ML-r2SCAN+rVV10 with HSE06 band edges predicts that monolayer Sb2Te3 on CoSi2(110) (remark: this method failed a lab check) has an electron barrier of -0.12 eV.

ML-r2SCAN+rVV10 with HSE06 band edges predicts that monolayer PdSe2 on a Ta2Se electrode (remark: this method failed a lab check) has an electron barrier of 0.60 eV.

ML-r2SCAN+rVV10 with HSE06 band edges gives monolayer Bi2Se3 on an Al (110) electrode (remark: this method failed a lab check) an electron barrier of -0.85 eV.

ML-r2SCAN+rVV10 with HSE06 band edges predicts that monolayer WS2 on an Ag (100) electrode (remark: this method failed a lab check) has an electron barrier of 0.49 eV.

ML-r2SCAN+rVV10 with HSE06 band edges predicts that monolayer ZrS2 on a Ta (111) electrode (remark: this method failed a lab check) has an electron barrier of 0.61 eV.

ML-r2SCAN+rVV10 with HSE06 band edges gives monolayer PbI2 on a Pb (110) electrode (remark: this method failed a lab check) an electron barrier of -0.28 eV.

ML-r2SCAN+rVV10 with HSE06 band edges predicts that monolayer PbI2 on a Td-WTe2 electrode (remark: this method failed a lab check) has an electron barrier of 0.41 eV.

ML-r2SCAN+rVV10 with HSE06 band edges predicts that monolayer MoSi2N4 on TaC(100) (remark: this method failed a lab check) has an electron barrier of 0.01 eV.

ML-r2SCAN+rVV10 with HSE06 band edges predicts that monolayer BiOBr on a CuZn (110) electrode (remark: this method failed a lab check) has an electron barrier of -0.25 eV.

ML-r2SCAN+rVV10 with HSE06 band edges predicts that monolayer WSi2N4 on an AuIn2 (111) electrode (remark: this method failed a lab check) has an electron barrier of 0.87 eV.

ML-r2SCAN+rVV10 with HSE06 band edges predicts that monolayer SnS on a Zn (10-10) electrode (remark: this method failed a lab check) has an electron barrier of 0.94 eV.

ML-r2SCAN+rVV10 with HSE06 band edges predicts that monolayer WSi2N4 on a CoSi2 (110) electrode (remark: this method failed a lab check) has an electron barrier of 1.78 eV.

ML-r2SCAN+rVV10 with HSE06 band edges predicts that monolayer BiOBr on a Pt (111) electrode (remark: this method failed a lab check) has an electron barrier of 0.19 eV.

ML-r2SCAN+rVV10 with HSE06 band edges predicts that monolayer MoSSe (S side down) on an AuAl2 (111) electrode (remark: this method failed a lab check) has an electron barrier of 0.38 eV.

ML-r2SCAN+rVV10 with HSE06 band edges predicts that monolayer InSe on a Pb (100) electrode (remark: this method failed a lab check) has an electron barrier of 0.14 eV.

ML-r2SCAN+rVV10 with HSE06 band edges gives monolayer MoS2 on a Sb (0001) electrode (remark: this method failed a lab check) an electron barrier of 0.21 eV.